Machine-learning estimates for real and hypothetical materials (not calculations):

Compound  Symmetry  Theory  Result
tetragonal FeNi2  I4/mmm, #139  ML-r2SCAN  ρ0 × λ 7.1 ×10⁻¹⁶ Ω m²
rhombohedral As2B6Ge2Si3  R-3m, #166  ML-r2SCAN  hole density-of-states effective mass 0.69 mₑ